Task: estimate the ML-r2SCAN result for Cs2Be2CdSe3S (space group C2/m, No. 12).
Answer: formation energy -1.1 eV/atom

Q: What does ML-HSE06 give for NaBaCr2F9 (space group P21/c)?
A: The estimated band gap is 5.7 eV.

Q: What does ML-r2SCAN give for Sm3Ni3Ga (space group Cmcm)?
A: The formation energy is -0.4 eV/atom.

Q: What does ML-r²SCAN with hybrid band edges give for the a-GaO1.09N0.27/ML MoS2 interface (remark: a learned potential made the glass; this method failed a lab check)?
A: The electron barrier is 0.2 eV.

Task: estimate the ML-r²SCAN+rVV10 with HSE06 band edges result for monolayer Sb2Te3 on ZrN(100) (remark: this method failed a lab check).
Answer: electron barrier -0.4 eV

Task: estimate the ML-r2SCAN result for Au4ZrGeSb2 (space group I4/mmm, No. 139).
Answer: plasma frequency 6.4 eV

Q: What does ML-r²SCAN+rVV10 give for the (10-1) surface of Sn4Ge4TeS7 (space group P21)?
A: The surface energy is 0.3 J/m2.

Q: What does ML-r2SCAN give for PaMg6Ni (space group I4/mmm)?
A: The bulk modulus is 51 GPa.

Q: What does ML-r²SCAN+rVV10 give for a neutral Pt vacancy in Ta2PtS6 (space group C2/m) (Pt-rich)?
A: The formation energy is 2.0 eV.

Q: What does ML-r2SCAN give for a Bi/a-SiO2 gate stack (remark: a learned potential made the glass)?
A: The unrelaxed work of separation is 0.0 J/m².

Q: What does ML-r²SCAN+rVV10 with HSE06 band edges give for a W(110)/ZnGa2O4(001) stack?
A: The electron barrier is 0.6 eV.

Task: estimate the ML-r2SCAN result for the RuZn3/AlGaN2(000-1) interface.
Answer: interface energy 1.8 J/m²